Estimates, from a fitted model

For each compound: ML-estimated high-frequency dielectric constant; ML-estimated atomic volume [Å³]
GeP2S6 = 5.2, 25
Sr3AsN = 7.5, 26
Se0.394S1.576Cl = 4.5, 27
Br9Rb3Y2 = 3.0, 36
Cs2SnP2O8 = 2.7, 16.4
GaMnO2 = 4.5, 11.8
Ca3(GaO3)As = 5.6, 17.0
Cs9Ni3PdCl17 = 2.6, 34
AgSe2Y = 7.2, 25
La3Ti6N11 = 11, 12.5
Co0.05Ni0.95O2 = 9, 10.3
Nd2Ge2S7 = 6.0, 23
H2Se = 3.3, 17.2
Sr5GePd9S16 = 7.8, 21
Ta2PdS5 = 16, 19.2
Al2Te5O13 = 4.2, 13.9
SnAs2Se6 = 10, 26
MgSn2BeP4 (I-4, no. 82) = 9, 22
Yb6NiAs2O15 = 3.6, 12.4
V0.02Ru0.98S1.92 = 13, 14.7
Ba2VBr5O17 = 3.4, 15.9
SnP2Se6 = 9, 26
AgBaF3 = 2.4, 17.3
B2CaO7Tl2 = 3.8, 12.1